# Properties predicted by machine learning for possibly hypothetical materials (not calculations)

Calculations on CdTe (P6422) with ML-r²SCAN+rVV10 yield a highest zone-center longitudinal optical phonon frequency of 169 cm^-1.

Calculations on Al3VO5(OH)3 (P21/m) with ML-r²SCAN+U yield an energy offset ΔE to the next same-spin valence band of 0.013 eV.

Calculations on SrRhPdZn2 (P4/nmm) with ML-DFT (r2SCAN) yield a ρ of 7.47 g cm⁻³.

Calculations on Ga3H3RhSeF13 (P31m) (at 300 K) with ML-DFT (r2SCAN) yield a four-phonon percentage of the total scattering rate of heat-carrying phonons of 17.9.

Calculations on KHfF5 (Cmce) with ML-DFT (r2SCAN) yield a ⟨ħω_LO⟩ of 44.0 meV.

Calculations on Ca3(PO4)2 (R-3m) with ML-DFT (r2SCAN) yield a hole eff. mass (c direction) of 2.88 mₑ.

Calculations on Cd2Sc2O5 (Pnma) with ML-DFT (r2SCAN) yield a highest zone-center longitudinal optical phonon frequency of 711 cm^-1.

With ML-DFT (r2SCAN), we obtain for Hf40Mg2Sc12Al9Sn3 (P4/mmm) a L* (CIELAB colour) of 78.6.

Calculations on Br on S's site in RuPS (P21/c) (in the growth that favours it most) with ML-r²SCAN with HSE06 band edges (remark: further charges may be stable) yield a formation energy E_f of the defect with charge -1 for a Fermi level at the top of the valence band of 3.66 eV.

Calculations on La2LuNi4Sb3 (P-4m2) with ML-DFT (r2SCAN) yield a stiffness matrix element C66 of 39.8 GPa.

With ML-hybrid DFT (HSE06), we obtain for Bi24Ga7BO48 (Cm) an αel of 77 Å³ per formula unit.

Calculations on RbNdPdO3 (C2/m) with ML-DFT (r2SCAN) yield a highest zone-center longitudinal optical phonon frequency of 704 cm^-1.

With ML-DFT (r2SCAN), we obtain for Mg2Ge5N8 (Cc) a highest figure of merit for piezoelectric energy harvesting of 1.09 GPa.

Calculations on Fe2Co4CuSe11 (Cmc21) with ML-r²SCAN+rVV10 yield an ωp,max of 1.83 eV.

Calculations on ZnHoBO4 (Cmcm) with ML-hybrid DFT (HSE06) yield a birefringence δ of 0.053.

With ML-DFT (r2SCAN), we obtain for Sc2Co5Ni5Ge4 (I4/mmm) an imaginary dielectric function ε2(633 nm) of 20.3.

With ML-DFT (r2SCAN), we obtain for Fr3MgHg2F9 (P1) a Poisson's ratio (μ) of 0.348.

Calculations on Lu2MgPdO6 (P21/c) with ML-DFT (r2SCAN) yield a r2SCAN band gap without spin-orbit coupling of 2.14 eV.

Calculations on MgTiCoO4 (P4122) with ML-DFT (r2SCAN) yield an energy gain of the FM state over the most stable alternative spin configuration of -7 meV per magnetic atom.

With ML-DFT (r2SCAN), we obtain for Ca6U3Si9Ag4Pt15 (I-4m2) an unscreened plasma energy of the conduction electrons of 2.08 eV.

Calculations on BaSrAg2Cl2F2 (P4mm) with ML-r²SCAN shifted to the HSE06 gap yield a Δn(589 nm) of 0.34.

Calculations on Li2LaBiSe4 (P2/m) with ML-r²SCAN+rVV10 yield a net spin moment of 0.000 μB per atom.

With ML-DFT (r2SCAN), we obtain for ScY2In (Fm-3m) a largest gap in the phonon spectrum of 0 cm^-1.

Calculations on CrZn6Pd (P4/mmm) with ML-DFT (r2SCAN) yield a longitudinal sound velocity vL of 4.64 km s⁻¹.